the BaSnO₃/Ba₀.₅Pb₀.₅Zr₀.₇₅Ge₀.₂₅O₃ interface, pseudomorphic on LaGa₀.₇₅Sc₀.₂₅O₃(001) was studied in an ML model of a dielectric-dependent hybrid + SOC (remark: this method failed a lab check), where its CBO (Ba₀.₅Pb₀.₅Zr₀.₇₅Ge₀.₂₅O₃ relative to BaSnO₃) equals 1.86 eV. the BiSc₀.₅In₀.₅O₃/PbTiO₃ interface, pseudomorphic on PrScO₃(001) was studied in an ML model of a dielectric-dependent hybrid + SOC (remark: this method failed a lab check), where its CBO (PbTiO₃ relative to BiSc₀.₅In₀.₅O₃) equals -0.94 eV. the La₀.₅Bi₀.₅AlO₃/SrHfO₃ interface, pseudomorphic on KTaO₃(001) was studied in an ML model of a dielectric-dependent hybrid + SOC (remark: this method failed a lab check), where its CBO (SrHfO₃ relative to La₀.₅Bi₀.₅AlO₃) equals 1.59 eV. the LaGaO₃/AgTaO₃ interface, pseudomorphic on PbSn₀.₅Ti₀.₅O₃(001) was studied in an ML model of a dielectric-dependent hybrid + SOC (remark: this method failed a lab check), where its CBO (AgTaO₃ relative to LaGaO₃) equals -1.65 eV. the AgSbO₃/SrSnO₃ interface, pseudomorphic on SrTiO₃(001) was studied in an ML model of a dielectric-dependent hybrid + SOC (remark: this method failed a lab check), where its CBO (SrSnO₃ relative to AgSbO₃) equals 2.43 eV. Within an ML model of a dielectric-dependent hybrid + SOC, the LaAl₀.₅Sc₀.₅O₃/BaSn₀.₂₅Ti₀.₇₅O₃ interface, pseudomorphic on BaZrO₃(001) (remark: this method failed a lab check) is found to have a CBO (BaSn₀.₂₅Ti₀.₇₅O₃ relative to LaAl₀.₅Sc₀.₅O₃) of -2.60 eV. Within an ML model of a dielectric-dependent hybrid + SOC, BaSn0.5Ge0.5O3/SrHf0.5Ti0.5O3 on K0.5Ag0.5TaO3(001) (remark: this method failed a lab check) is found to have a CBO (SrHf₀.₅Ti₀.₅O₃ relative to BaSn₀.₅Ge₀.₅O₃) of 2.77 eV. the Sr₀.₅Pb₀.₅HfO₃/KTaO₃ interface, pseudomorphic on LaScO₃(001) was studied in an ML model of a dielectric-dependent hybrid + SOC (remark: this method failed a lab check), where its CBO (KTaO₃ relative to Sr₀.₅Pb₀.₅HfO₃) equals -1.36 eV. LaLuO3/BaZrO3 on Y0.5Bi0.5Sc0.5Lu0.5O3(001) was studied in an ML model of a dielectric-dependent hybrid + SOC (remark: this method failed a lab check), where its CBO (BaZrO₃ relative to LaLuO₃) equals -2.18 eV. the BaSnO₃/LaInO₃ interface, pseudomorphic on KNbO₃(001) was studied in an ML model of a dielectric-dependent hybrid + SOC (remark: this method failed a lab check), where its CBO (LaInO₃ relative to BaSnO₃) equals 2.14 eV. Within an ML model of a dielectric-dependent hybrid + SOC, the KTa₀.₇₅Sb₀.₂₅O₃/BiScO₃ interface, pseudomorphic on SrTiO₃(001) (remark: this method failed a lab check) is found to have a CBO (BiScO₃ relative to KTa₀.₇₅Sb₀.₂₅O₃) of 0.58 eV. Within an ML model of a dielectric-dependent hybrid + SOC, the β-Al₀.₇₅In₀.₂₅GaO₃/β-Al₁.₅Ga₀.₅O₃ interface, pseudomorphic on β-AlGaO₃(2̄01) (remark: this method failed a lab check) is found to have a CBO (β-Al₁.₅Ga₀.₅O₃ relative to β-Al₀.₇₅In₀.₂₅GaO₃) of 0.78 eV. the β-Al₁.₅Ga₀.₅O₃/β-Al₁.₂₅In₀.₂₅Ga₀.₅O₃ interface, pseudomorphic on β-Al₀.₂₅Ga₁.₇₅O₃(010) was studied in an ML model of a dielectric-dependent hybrid + SOC (remark: this method failed a lab check), where its CBO (β-Al₁.₂₅In₀.₂₅Ga₀.₅O₃ relative to β-Al₁.₅Ga₀.₅O₃) equals -0.77 eV. the Ba₀.₅Pb₀.₅Sn₀.₇₅Ti₀.₂₅O₃/Ba₀.₅Sr₀.₅Zr₀.₇₅Sn₀.₂₅O₃ interface, pseudomorphic on SrZr₀.₅Hf₀.₅O₃(001) was studied in an ML model of a dielectric-dependent hybrid + SOC (remark: this method failed a lab check), where its CBO (Ba₀.₅Sr₀.₅Zr₀.₇₅Sn₀.₂₅O₃ relative to Ba₀.₅Pb₀.₅Sn₀.₇₅Ti₀.₂₅O₃) equals 1.52 eV. the KTa₀.₇₅Nb₀.₂₅O₃/K₀.₅Ag₀.₅TaO₃ interface, pseudomorphic on K₀.₅Ag₀.₅Ta₀.₂₅Nb₀.₇₅O₃(001) was studied in an ML model of a dielectric-dependent hybrid + SOC (remark: this method failed a lab check), where its CBO (K₀.₅Ag₀.₅TaO₃ relative to KTa₀.₇₅Nb₀.₂₅O₃) equals 0.33 eV. Within an ML model of a dielectric-dependent hybrid + SOC, the β-AlGaO₃/β-Sc₁.₅In₀.₅O₃ interface, pseudomorphic on β-Al₀.₅Ga₁.₅O₃(001) (remark: this method failed a lab check) is found to have a CBO (β-Sc₁.₅In₀.₅O₃ relative to β-AlGaO₃) of 0.34 eV. the NaTaO₃/LaGaO₃ interface, pseudomorphic on La₀.₅Bi₀.₅Ga₀.₇₅In₀.₂₅O₃(001) was studied in an ML model of a dielectric-dependent hybrid + SOC (remark: this method failed a lab check), where its CBO (LaGaO₃ relative to NaTaO₃) equals 1.50 eV. the β-Al₁.₂₅Ga₀.₇₅O₃/β-Ga₂O₃ interface, pseudomorphic on β-Al₁.₂₅Ga₀.₇₅O₃(2̄01) was studied in an ML model of a dielectric-dependent hybrid + SOC (remark: this method failed a lab check), where its CBO (β-Ga₂O₃ relative to β-Al₁.₂₅Ga₀.₇₅O₃) equals -1.13 eV. the Ba₀.₅Pb₀.₅HfO₃/BaSnO₃ interface, pseudomorphic on Ba₀.₅Pb₀.₅SnO₃(001) was studied in an ML model of a dielectric-dependent hybrid + SOC (remark: this method failed a lab check), where its CBO (BaSnO₃ relative to Ba₀.₅Pb₀.₅HfO₃) equals -2.19 eV. Within an ML model of a dielectric-dependent hybrid + SOC, CaSn0.5Ge0.5O3/SrHf0.5Ti0.5O3 on LSAT(001) (remark: this method failed a lab check) is found to have a CBO (SrHf₀.₅Ti₀.₅O₃ relative to CaSn₀.₅Ge₀.₅O₃) of 0.37 eV. the Sr₀.₅Pb₀.₅Hf₀.₂₅Ti₀.₇₅O₃/Sr₀.₅Pb₀.₅TiO₃ interface, pseudomorphic on SrTiO₃(001) was studied in an ML model of a dielectric-dependent hybrid + SOC (remark: this method failed a lab check), where its CBO (Sr₀.₅Pb₀.₅TiO₃ relative to Sr₀.₅Pb₀.₅Hf₀.₂₅Ti₀.₇₅O₃) equals -0.03 eV. Within an ML model of a dielectric-dependent hybrid + SOC, β-Ga2O3/β-Al1.5Ga0.5O3 on β-In0.5Ga1.5O3(001) (remark: this method failed a lab check) is found to have a CBO (β-Al₁.₅Ga₀.₅O₃ relative to β-Ga₂O₃) of 1.18 eV. Within an ML model of a dielectric-dependent hybrid + SOC, the β-Al₀.₂₅Ga₁.₇₅O₃/β-In₀.₅Ga₁.₅O₃ interface, pseudomorphic on β-In₀.₂₅Ga₁.₇₅O₃(001) (remark: this method failed a lab check) is found to have a CBO (β-In₀.₅Ga₁.₅O₃ relative to β-Al₀.₂₅Ga₁.₇₅O₃) of -0.41 eV. Within an ML model of a dielectric-dependent hybrid + SOC, the CaZrO₃/CaZr₀.₇₅Ti₀.₂₅O₃ interface, pseudomorphic on SrSn₀.₂₅Ti₀.₇₅O₃(001) (remark: this method failed a lab check) is found to have a CBO (CaZr₀.₇₅Ti₀.₂₅O₃ relative to CaZrO₃) of -1.09 eV.